Estimates, from a fitted model

Columns: ML-estimated highest optical phonon frequency [cm^-1]; ML-estimated Debye temperature θ_D [K]
Bi1 O7 S1 V1: 1307, 321
Ir4 K2 O9: 710, 306
Ca2 Cu1 O6 S1: 1237, 429
Al3 Cs3 Ir1 O8: 881, 281
Rb2SiF5.94Cl0.06: 752, 216
N4 Sr4 Zr1: 619, 328
Sr0.92Ba0.08Cu2O2: 612, 285
Mg2V0.5P1.5O7: 1196, 616
Ag3 F14 Gd1 Se2: 609, 183
cubic Cu0.85Au0.15 (#225): 240, 302
monoclinic Sb0.92Re0.08O2 (#15): 852, 329
Ca4 I4 O17 Rb2: 822, 291
C6 Cs2 K1 Mn1 O6: 1927, 250
KFe3Cl10: 385, 195
K2CsSc0.99Cr0.01H6: 1340, 289
C2 K2 Te1: 1481, 200
As2 Co1 Sn1: 282, 309
Li10N3Cl: 707, 602
Na2ZrRuS5: 407, 266
Cs2 Ge6 K1 Mn1 O6: 734, 240
Ge3 Hf1: 236, 356
GaAs0.91N0.09: 416, 346
NaCu0.95Be0.05Zr2F11: 755, 320
PrIr2Si2: 429, 338